BaBiIn4Se12Sr2Y(001) surface (space group P1, No. 1) | ML-r2SCAN | surface energy per unit area 0.44 J/m²
AlCTa2 (space group P6_3/mmc, No. 194) | ML-r2SCAN | electrical resistivity at 300 K 14.3 μΩ·cm
amorphous Si72Mg28 oxynitride with 25% N | ML-r2SCAN with HSE06's shift (remark: a learned potential made the glass; this method failed a lab check) | predicted optical band gap E_g from the Tauc plot 5.53 eV
interface of Bi0.5La0.5InO3 with Ca0.5Ba0.5HfO3, pseudomorphic on BaSnO3(001) | an ML model of a dielectric-dependent hybrid + spin-orbit coupling (remark: this method failed a lab check) | VBO (La0.5Bi0.5InO3 − Ba0.5Ca0.5HfO3) 1.10 eV
HfIrMnSn (space group F-43m, No. 216), single Hf ↔ Sn site swap, charge: 0 | ML-r2SCAN | energy required to interchange two atoms on nearby lattice sites 0.54 eV
NiRh2Zn8 (space group Immm, No. 71) | ML-r2SCAN | heat of formation -0.27 eV per atom
Mg3Sn2O7 (space group Cmc21) | ML-HSE06 | clamped-ion dielectric permittivity ε(∞) 3.49
B2Gd3Mo7 (space group P6_3/mmc, No. 194) | ML-r2SCAN | heat of formation -0.12 eV per atom
Ba2Pd3Si2 (space group C2/m, No. 12) | ML-r2SCAN | plasma frequency 3.15 eV
nickel(II) chromite (NiCr2O4) (space group P4_32_12, No. 96), (100)-oriented surface | ML-r2SCAN | ionization potential (IP) 4.51 eV
Ba2InO3H (space group P4/nmm), N on In's site | ML-DD-RSH-CAM (remark: further charges may be stable) | (0/-1) CTL above the VBM 3.41 eV
magnesium tellurite molybdate (MgMoTeO6) (space group P2_12_12, No. 18), Ca on the O site | ML-HSE06 (remark: further charges may be stable) | (+1/0) CTL above the VBM 3.32 eV
Sc3Ge6N11 (space group P63mc) | ML-HSE06 | clamped-ion dielectric permittivity ε(∞) 5.60
V16AsSe15 (space group Cm) | ML-r2SCAN | modulus of rigidity (G) 53 GPa
interface of β-Ga1.5Al0.5O3 with β-Al1.25In0.5Ga0.25O3, pseudomorphic on β-Al0.75In0.25GaO3(−201) | an ML model of a dielectric-dependent hybrid + spin-orbit coupling (remark: this method failed a lab check) | CBO (β-Al1.25In0.5Ga0.25O3 − β-Al0.5Ga1.5O3) 0.31 eV
monolayer SnSe on Sn(101) | ML-r2SCAN+rVV10 | work of separation without relaxation 0.54 J/m²
La0.6Mg0.25Ti0.09Si0.06O1.45 glass | ML-r2SCAN (remark: a learned potential made the glass) | ΔE_form -3.33 eV per atom
LaNi2Ti2 (space group I4/mmm, No. 139) | ML-r2SCAN | bulk modulus 106 GPa
calcium aluminum silicon nitride (CaAlSiN3) (space group Cc, No. 9), temperature: 300 | ML-r2SCAN | direction-averaged phonon thermal conductivity of the isotopically pure crystal at 300 K from the Boltzmann transport equation with r2SCAN 22.3 W m-1 K-1
Be3HgTe4(101) surface (space group I-42m, No. 121) | ML-r2SCAN | ionization potential (IP) 5.46 eV
AgBaO8Se2 (space group P-1, No. 2) | ML-r2SCAN | electron effective mass m* 16.8 m_0
OPScZn (space group R-3m, No. 166) | ML-HSE06 | clamped-ion dielectric permittivity ε(∞) 7.94
Ba6Zr6VO19 (space group Pm) | ML-r2SCAN | clamped-ion dielectric permittivity ε(∞) 4.85
BaCa2O7Zr2 (space group Imm2, No. 44) | ML-r2SCAN | hole mass 2.56 m_0